Estimated by a model fitted to DFT

Compound & Theory & Remark & Result \\
\hline
Pt3Sn(111) on Ta2B(101) (CuAl2 structure) & ML-predicted r²SCAN+rVV10 & this method has passed no lab check, and failed one on pairs that react & work of separation (WoS) 4.37 J/m^2 \\
Pm-3m LaCd(110) on a P21/c Pt5Se4(001) substrate & ML-predicted r²SCAN+rVV10 & - & work of interfacial separation 2.36 J/m^2 \\
Fm-3m Ag(111) on a Fd-3m Ti2C(100) substrate & ML-predicted r²SCAN+rVV10 & - & work of interfacial separation 2.18 J/m^2 \\
Pnma SrNbO3(010) on an I4mm Pb2ZrTiO6(110) [perovskite (100)] substrate & ML-predicted r²SCAN+rVV10 & this method failed a lab check: work of separation & work of interfacial separation 3 J/m^2 \\
Pm-3m PdCu3(111) on a P-3c1 Mg4Nb2O9(0001) substrate & ML-predicted r²SCAN+rVV10 & this method failed a lab check: work of separation & work of interfacial separation 0.86 J/m^2 \\
I4/mmm TiGa3(112) on a R-3m NaInSe2(10-14) substrate & ML-predicted r²SCAN+rVV10 & this method failed a lab check: work of separation & work of interfacial separation 0.76 J/m^2 \\
Cmcm SrSn(010) on I4/mmm NbPd3(112) & ML-predicted r²SCAN+rVV10 & - & work of interfacial separation 1.76 J/m^2 \\
P-6m2 TaN(10-11) on Pm-3m TbMg(110) & ML-predicted r²SCAN+rVV10 & - & work of interfacial separation 2.89 J/m^2 \\
Fddd TiGe2(010) on a P-3m1 TiTe2(0001) substrate & ML-predicted r²SCAN+rVV10 & - & work of interfacial separation 0.55 J/m^2 \\
CuPd(110)/rock salt-structured ScN(001) interface & ML-predicted r²SCAN+rVV10 & this method failed its lab check & work of separation (WoS) 1.78 J/m^2 \\
P4/mmm Ba2Nb5O9(001) on a Pm-3m CuAu3(111) substrate & ML-predicted r²SCAN+rVV10 & - & work of interfacial separation 1.63 J/m^2 \\
Al(111)/scheelite-structured CaMoO4(112) interface & ML-predicted r²SCAN+rVV10 & this method failed a lab check: a work of adhesion's change between two substrates & work of separation (WoS) 0.64 J/m^2 \\
P-3m1 ZrTe2(0001) on a F-43m GaAs(111)A substrate & ML-predicted r²SCAN+rVV10 & this method failed a lab check: work of separation & work of interfacial separation 0.5 J/m^2 \\
P63/mmc Tc(10-10) on a P63/mmc Re(0001) substrate & ML-predicted r²SCAN+rVV10 & - & work of interfacial separation 5.46 J/m^2 \\
Fm-3m LaS(100) on a Fd-3m ZnRh2O4(100) substrate & ML-predicted r²SCAN+rVV10 & this method failed a lab check: work of separation & work of interfacial separation 4.26 J/m^2 \\
Fm-3m La(100) on an I4/mmm NbGa3(001) substrate & ML-predicted r²SCAN+rVV10 & - & work of interfacial separation 2.77 J/m^2 \\
P63/mmc Os(10-11) on a Cmcm ScSi(111) substrate & ML-predicted r²SCAN+rVV10 & - & work of interfacial separation 5.25 J/m^2 \\
Pmmn CuTe(001) on Pnma BaCu2S2(001) & ML-predicted r²SCAN+rVV10 & this method failed a lab check: work of separation & work of interfacial separation 0.57 J/m^2 \\
P63/mmc Hf(0001) on a Pnma IrGe(011) substrate & ML-predicted r²SCAN+rVV10 & - & work of interfacial separation 4.29 J/m^2 \\
Imm2 Cu2GeTe3(010) on a Fd-3m YNi2(110) substrate & ML-predicted r²SCAN+rVV10 & - & work of interfacial separation 2.47 J/m^2 \\
Pm-3m ZrRu(100) on a Cmc21 HfGeTe4(010) substrate & ML-predicted r²SCAN+rVV10 & this method failed a lab check: work of separation & work of interfacial separation 2.47 J/m^2 \\
Sr(111)/rock salt-structured HfC(110) interface & ML-predicted r²SCAN+rVV10 & this method has passed no lab check, and failed one on pairs that react & work of separation (WoS) 2.72 J/m^2 \\
Pm-3m NbIr3(111) on a Fm-3m Co(100) substrate & ML-predicted r²SCAN+rVV10 & - & work of interfacial separation 4.62 J/m^2 \\
I4/mmm SrGa4(101) on a F-43m ZnTe(110) substrate & ML-predicted r²SCAN+rVV10 & this method failed a lab check: work of separation & work of interfacial separation 0.64 J/m^2 \\